Machine-learning estimates, not calculations

film of orthorhombic V$_{3}$B$_{4}$(001) on cubic lead titanate (100) | estimated r²SCAN+rVV10 (remark: this method failed a lab check: work of separation) | interface separation energy: 3.06 J m-2
film of orthorhombic bismuth oxysulfide (011) on tetragonal strontium disulfide (100) | estimated r²SCAN+rVV10 | interface separation energy: 0.68 J m-2
P4/mbm V3B2(110) on Fddd Ag2SeO4(001) | estimated r²SCAN+rVV10 (remark: this method failed a lab check: work of separation) | interface separation energy: 5.33 J m-2
film of cubic trimolybdenum silicide (100) on tetragonal zinc diphosphide (001) | estimated r²SCAN+rVV10 (remark: this method failed a lab check: work of separation) | interface separation energy: 2.84 J m-2
film of tetragonal dimolybdenum boride (001) on orthorhombic barium zinc oxysulfide (010) | estimated r²SCAN+rVV10 (remark: this method failed a lab check: work of separation) | interface separation energy: 1.49 J m-2
film of hexagonal pentatitanium trisilicide (10-10) on C15 YNi$_{2}$(110) | estimated r²SCAN+rVV10 | interface separation energy: 4.69 J m-2
film of cubic Ba$_{3}$SnO(111) on trigonal titanium ditelluride (0001) | estimated r²SCAN+rVV10 | interface separation energy: 1.34 J m-2
film of γ′-Cu$_{3}$Al(021) on tetragonal CuMnAs(001) | estimated r²SCAN+rVV10 | interface separation energy: 3.12 J m-2
Fm-3m ScSb(100) on Cmcm YSi(111) | estimated r²SCAN+rVV10 | interface separation energy: 1.26 J m-2
film of cubic gallium phosphide (110) on γ-AgI(100) | estimated r²SCAN+rVV10 | interface separation energy: 0.42 J m-2
film of orthorhombic Ca$_{3}$VN$_{3}$(001) on tetragonal silver aluminum sulfide (110) | estimated r²SCAN+rVV10 | interface separation energy: 1.51 J m-2
film of half-Heusler YNiSb(100) on tetragonal strontium orthotitanate (001) | estimated r²SCAN+rVV10 | interface separation energy: 1.02 J m-2